# Machine-learning estimates for known or invented materials

Y<sub>16</sub>Ge<sub>2</sub>C<sub>19</sub> (P-1) was studied in ML-r2SCAN, where its reflectance (450 nm) equals 33.5 %.
CeRuAl (Pnma) was studied in ML-r2SCAN, where its reflectance (450 nm) equals 55.8 %.
RhGe<sub>2</sub> (C2/m) was studied in ML-r2SCAN, where its reflectance (450 nm) equals 51.1 %.
Y4MgPt (F-43m) was studied in ML-r2SCAN, where its reflectance (450 nm) equals 55.7 %.